Calculated results with some random noise added

Formula	Space group	System	Theory	Result
C-type yttria	-	Ca–Ca complex (Ca<sub>Y</sub>–Ca<sub>Y</sub>)	approximate HSE06	binding energy of the complex (> 0 is attractive) for neutral pair from neutral constituents 0.48 eV
zinc-blende GaAs	F-43m	Mg on Ga's site next to Si on As's site	approximate HSE06	binding energy of the complex (> 0 is attractive) for Fermi level at the conduction band minimum -0.88 eV
carbon (C)	Fd-3m	substitutional S dopant (S<sub>C</sub>)	approximate HSE06	charge-state transition level (+/0) referenced to the VBM 3.63 eV
HZO (HfZrO<sub>4</sub>)	Pc	Si–N complex (Si<sub>Hf</sub>–N<sub>O</sub>), an ordered alloy	approximate HSE06	charge-state transition level (3+/2+) referenced to the VBM 1.87 eV